# Neural-network predictions for real and hypothetical materials (not first-principles results)

## Zr3Ti3PdSi2 (No. 189)
ML-r2SCAN meta-GGA results
resistivity times mean free path: 19.9 ×10⁻¹⁶ Ω m²

## Ba9GaGe4Sb6 (No. 160)
ML-r2SCAN+rVV10 results
states at the Fermi level: 0.314 per eV per atom

## Na2CdH4 (No. 62)
ML-r2SCAN meta-GGA results
electron density of states mass: 0.93 m_e

## C14H12Br2B2Pb (No. 15)
ML-r2SCAN with spin–orbit coupling results
valence spin splitting: 0.00 meV